Approximate values: calculated results with some random noise added.

As for diffusion of Ni-site Ge via Ni vacancies in fcc Ni, the diffusional activation energy with approximate r2SCAN comes out at 2.63 eV.
Note on R-3m Sb2Te3(0001) on Fm-3m ZrO2(111): valence-band edge of Sb2Te3 above that of ZrO2 with approximate r2SCAN+rVV10 with HSE06 band edges is about 3.64 eV.
Note that the approximate r2SCAN energy barrier for migration within the (0 0 1) plane for Be diffusing interstitially in bulk 2H-WS2 (2+ charge state) is about 0.95 eV.
With exchange and correlation described by approximate r2SCAN (Ansatz, on a learned potential's structure, coarse mesh), the segregation energy normalized by the number of defects for the C/S co-doped Ru (10-15) grain boundary (C: interstitial site 2 + loose substitutional site, S: tight substitutional site) is -0.88 eV.
Entry for Cl migration by the vacancy mechanism in Sc2O3 (Ia-3, bixbyite, on O's site, paired with a vacancy of O, charge +1) (remark: At the lowest form or the saddle a carrier is only weakly bound, and spreads over much of the supercell): approximate r2SCAN 3D migration barrier = 2.9 eV.
As for Sn in place of Ge or Si at the interface of Si on Si0.75Ge0.25(001) (1.66×10¹⁴ per cm²) (remark: the alloy is an ordered stand-in), the partitioning energy (bulk Si minus bulk Si0.75Ge0.25) with approximate r2SCAN comes out at about -0.2 eV.
The approximate r2SCAN prediction for the work of separation W_sep without relaxation of a largely disordered Tl3Ti electrode on a-HfO2, interfacial oxygen 7 nm⁻² (remark: a learned potential made the glass) is 2.97 J m⁻².
For the diffusional activation energy for Zn migration by the vacancy mechanism in Nb (Im-3m, bcc, on Nb's site, paired with a vacancy of Nb), the approximate r2SCAN value is about 3.54 eV.
Q: What is the approximate r2SCAN+rVV10 ideal work of separation (unrelaxed) for monolayer ZrSe3 on Pd(111) (remark: the sheet didn't stay whole)? A: about 1.84 J m⁻².
If you need the 3D migration barrier for Cr diffusing interstitially in zincblende GaSb (1+ charge state, unpaired electrons: 5), approximate r2SCAN gives about 0.43 eV.
Note that the approximate HSE06 metastable trap level E_t − E_v (4+/3+) for the complex formed by a H interstitial defect and a N substitutional on O in B4 ZnO (remark: N_O–H_i(+4) may not be converged) is 0.1 eV.
If approximate r2SCAN is used for Sb diffusing interstitially in hexagonal BN (1+ charge state, unpaired electrons: 2), the resulting energy barrier for migration within the (0 0 1) plane is about 0.14 eV.
Approximate r2SCAN energy barrier for migration within the (0 0 1) plane for S diffusing interstitially in hexagonal BN (2- charge state): 1.12 eV.
Result for the complex formed by a H interstitial defect and a Mg substitutional on Al in w-AlN, approximate PBE0 level, trap level E_t − E_v (+/0): 0.2 eV.
Applied to the complex formed by a W vacancy and an O substitutional on Se in 2H-WSe2 (P6_3/mmc), approximate HSE06 gives the trap level E_t − E_v (2-/3-) as 1.0 eV.
